Wherever a method is named below, the value is a machine-learned estimate of what it would give, not a calculation or measurement. Some random noise has been added.

For the nearest-neighbour configuration of Bi on a host lattice site and the Pd_i defect in silicon (remark: all defects neutral), ML-predicted HSE06 gives the defect-pair binding energy as 0.4 eV.
In the case of a vacancy with two Sn and one C on neighbouring lattice sites in Ge, the total binding energy (neutral cluster relative to all its separate neutral parts, positive if bound) from ML-predicted HSE06 is 1.6 eV.
Applied to a substitutional Ga atom immediately neighbouring substitutional B on the Si site in silicon (remark: all defects neutral), ML-predicted HSE06 gives the defect-defect binding energy as -0.2 eV.
With the ML-predicted HSE06 functional, the trap binding energy (last interstitial only, all species neutral, positive if trapped) for the defect in Si (Fd-3m) made by adding the Al_i defect to the vacancy-centred NV cluster works out to 5.62 eV.
The entry for the complex formed when an interstitial Co atom joins a vacant site bordered by four Bi in substitutional positions in Si (Fd-3m) (remark: all defects neutral) records the ML-predicted HSE06 binding energy of the added interstitial as 0.6 eV.
In ML-predicted HSE06, the neutral-pair binding energy associated with an extra Zr atom between lattice sites next to Sc on the Si sublattice in SiGe is 2.5 eV.
At the ML-predicted HSE06 level, the incremental binding energy (separate cluster and interstitial minus the combined complex, all neutral) for a complex of one vacancy and three S on adjoining lattice sites in silicon with the Fe_i defect attached is 1.5 eV.
For the defect-pair binding energy (all species neutral, positive for attraction) for the H-on-Ge substitution adjacent to Al at an interstitial site in Ge, the ML-predicted HSE06 value is 3.8 eV.
If you need the binding energy of the added interstitial for an extra vanadium atom between lattice sites attached to a complex of one vacancy and one Sn on adjoining lattice sites in silicon (remark: all defects neutral), ML-predicted HSE06 gives 2.16 eV.
The ML-predicted HSE06 complex binding energy (sum of the two neutral formation energies minus that of the neutral pair) for Bi on the Ge sublattice with the Zn_Ge substitutional defect as its nearest neighbour in SiGe, ordered as zinc blende (the real alloy is random) is 1.29 eV.
Within the ML-predicted HSE06 approximation, the binding energy for the N_i defect adjacent to the Co_Ge substitutional defect in SiGe (F-43m) (remark: all defects neutral) takes the value about 1.2 eV.
Checked the ML-predicted HSE06 neutral complex binding energy for a defect pair in SiGe, ordered as zinc blende (the real alloy is random) with a single Sb atom replacing Si next to Zn substituting for Si and got 1.75 eV.
The table lists the ML-predicted HSE06 trapping energy (energy released when the neutral cluster binds one more neutral interstitial) for interstitial Cr held at a cluster of one Te substituted next to a vacancy in silicon as 2.66 eV.
